Values estimated by a neural network (not simulated directly)

ML-DFT-r2SCAN predicts that a (0001) slab of B₂GdNi₃ (space group P6/mmm, No. 191) has a surface energy σ of 1.95 J m-2.
ML-DFT-r2SCAN predicts that a (100) slab of AgCo₂Ru₂Ta₂Zn (space group P4/mmm, No. 123) has a surface energy σ of 2.36 J m-2.
ML-DFT-r2SCAN predicts that a (101) slab of Ag₃GeIn₂Se₅Si (space group P4mm, No. 99) has a surface energy σ of 0.26 J m-2.
ML-r2SCAN+rVV10 gives a (100) slab of Ca₂MgN₂ (space group Pnnm, No. 58) a surface energy σ of 1.13 J m-2.
ML-DFT-r2SCAN gives a (100) slab of LaO₁₁SbSr₃Zr₄ (space group P2₁, No. 4) a surface energy σ of 0.95 J m-2.
ML-r2SCAN+rVV10 gives a (111) slab of H₆Mg₂Rh (space group Fm3̄m, No. 225) a surface energy σ of 0.56 J m-2.
ML-DFT-r2SCAN gives a (001) slab of Ge₃MnNi₂ (space group Cmmm, No. 65) a surface energy σ of 1.29 J m-2.
ML-DFT-r2SCAN predicts that the (311) surface of TiGe2 (space group Fddd) has a surface energy σ of 1.36 J m-2.
ML-r2SCAN+rVV10 predicts that a (101̄4) slab of GePb₄S₄Te (space group R3m, No. 160) has a surface energy σ of 0.38 J m-2.
ML-DFT-r2SCAN gives the (100) surface of YSc2Ga9 (space group P4/mmm) a surface energy σ of 0.99 J m-2.
ML-DFT-r2SCAN predicts that a (210) slab of As₂Hg (space group Pna2₁, No. 33) has a surface energy σ of 0.34 J m-2.
ML-DFT-r2SCAN gives a (100) slab of ordered Mg₀.₇₅Cd₀.₂₅Te (space group Fmmm, No. 69) a surface energy σ of 0.27 J m-2.
ML-r2SCAN+rVV10 predicts that a (100) slab of AsO₅Ta (space group C2/c, No. 15) has a surface energy σ of 0.89 J m-2.
ML-DFT-r2SCAN gives a (301) slab of Br₂Pb (space group P4₂/mnm, No. 136) a surface energy σ of 0.13 J m-2.
ML-DFT-r2SCAN predicts that a (103) slab of Au₅InZr₆ (space group Immm, No. 71) has a surface energy σ of 1.53 J m-2.
ML-r2SCAN+rVV10 gives the (100) surface of MgSr2S3 (space group Cmc21) a surface energy σ of 0.61 J m-2.